ML estimates for real and hypothetical materials.

Calculations on Ga₃ZnPd₄La₂ (P4̄m2) with ML-DFT-r2SCAN yield an interband ε2 at 1.5 eV of 16.9. With ML-DFT-r2SCAN, we obtain for AuHf₄Sb (C2/m) an interband ε2 at 1.5 eV of 25.0. Calculations on Pd8SnSb2 (C2/m) with ML-DFT-r2SCAN yield an interband ε2 at 1.5 eV of 22.0. Calculations on Zn₁₅Pd (P6̄m2) with ML-DFT-r2SCAN yield an interband ε2 at 1.5 eV of 35.3. With ML-DFT-r2SCAN, we obtain for Co₃Sc₂Ge₅ (Ibam) an interband ε2 at 1.5 eV of 19.8. Calculations on Ca3PdAl3Si2 (P-62m) with ML-DFT-r2SCAN yield an interband ε2 at 1.5 eV of 24.5. With ML-DFT-r2SCAN, we obtain for MoHfSbAs (P6̄m2) an interband ε2 at 1.5 eV of 22.5. Calculations on CoTaSi (P2₁/m) with ML-DFT-r2SCAN yield an interband ε2 at 1.5 eV of 30.3. With ML-DFT-r2SCAN, we obtain for In₅AgLa₆ (Cmmm) an interband ε2 at 1.5 eV of 30.2. Calculations on PdTa₂P (P2₁/m) with ML-DFT-r2SCAN yield an interband ε2 at 1.5 eV of 26.5. With ML-DFT-r2SCAN, we obtain for Ni4Pd15Al (P4/mmm) an interband ε2 at 1.5 eV of 29.7. Calculations on BaGe₃Pt₁₅Au₉ (Fm3̄m) with ML-DFT-r2SCAN yield an interband ε2 at 1.5 eV of 28.0. Calculations on Ru₇Co₂Al₂Ca₃Sr₃ (Im3̄m) with ML-DFT-r2SCAN yield an interband ε2 at 1.5 eV of 21.1. Calculations on Sc6Ge2S3Se (C2/m) with ML-DFT-r2SCAN yield an interband ε2 at 1.5 eV of 11.2. With ML-DFT-r2SCAN, we obtain for In2Zn2Ga3 (Cmcm) an interband ε2 at 1.5 eV of 51.6. Calculations on CaFe18Sn6Rh2 (Pnma) with ML-DFT-r2SCAN yield an interband ε2 at 1.5 eV of 25.3. With ML-DFT-r2SCAN, we obtain for Rh₈Pd₄Zn₄Ti₈Zr₉Y₃ (Amm2) an interband ε2 at 1.5 eV of 28.8. Calculations on Al₄NiLaSi₂ (P4/mmm) with ML-DFT-r2SCAN yield an interband ε2 at 1.5 eV of 25.4. With ML-DFT-r2SCAN, we obtain for Al₂Au₆Pd (Pmmm) an interband ε2 at 1.5 eV of 14.0. Calculations on Sc2Cu3Ge3 (Pmmm) with ML-DFT-r2SCAN yield an interband ε2 at 1.5 eV of 24.1. Calculations on Zn₄ZrSc (F4̄3m) with ML-DFT-r2SCAN yield an interband ε2 at 1.5 eV of 25.3. With ML-DFT-r2SCAN, we obtain for Sc8Ni18IrPd6Ru3 (R-3m) an interband ε2 at 1.5 eV of 35.4. Calculations on Rh₅PdAl₆ (Cmmm) with ML-DFT-r2SCAN yield an interband ε2 at 1.5 eV of 14.7. With ML-DFT-r2SCAN, we obtain for SrY2Co (P4/mmm) an interband ε2 at 1.5 eV of 17.9.